Within ML-r²SCAN, a (100) slab of cubic Ba3CaTi4Te12 [No. 229] is found to have a surface energy σ of 0.30 J/m².

Ca on La's site in Ba2LaAg5S6 [C2/m] was studied in ML-r2SCAN with HSE06 band edges (remark: further charges may be stable), where its acceptor ionization energy (1-/0) equals 0.06 eV.

a film of L12 VIr3 (110) on cubic BaZrO3 (110) was studied in ML-r2SCAN+rVV10 (remark: this method failed a lab check), where its interfacial work of separation equals 2.35 J/m².

The (100) surface of Rb3Ga6Ge13Os9Au [Pmmn] was studied in an ML model of the study of adsorption in HSE06+D4 (starting from r2SCAN+rVV10's structures), where its ΔE_H* (HSE06+D4) equals -0.46 eV.

P42/mnm MgF2(100) on P63/mmc WSe2(0001), fit 2 was studied in ML-r2SCAN+rVV10 with HSE06 band edges, where its valence band offset of MgF2 with respect to WSe2 equals -6.23 eV.

rhombohedral Ba2BeO3 [No. 166] was studied in ML-evGW0, where its predicted band gap E_g equals 5.38 eV.

Within ML-r2SCAN+rVV10, orthorhombic Rb2GdScO4 [No. 60] is found to have a m_e* of 0.74 m0.

the MoTe2 monolayer/Tl (10-10) interface was studied in ML-r2SCAN+rVV10 with HSE06 band edges (remark: this method failed a lab check), where its n-type Schottky barrier equals 0.37 eV.

TiCoNiAl [Pmmm] was studied in ML-HSE, where its predicted band gap E_g equals 0.00 eV.

triclinic Hg3UO2Cl6 [No. 2] was studied in ML-r2SCAN+rVV10, where its predicted band gap E_g equals 1.75 eV.

tetragonal Y2Ru5AlTa2 [No. 127] was studied in ML-r²SCAN, where its Drude plasma frequency equals 2.97 eV.

Within ML-r²SCAN, trigonal Ca(BrO3)2 [No. 147] is found to have an effective mass (holes) of 5.2 m0.